Learned estimates of DFT results for real and hypothetical materials:

Formula  Space group  Theory  Static dielectric constant
TiTaV2O5N  I-4m2, no. 119  ML-r²SCAN+U and HSE06  20.6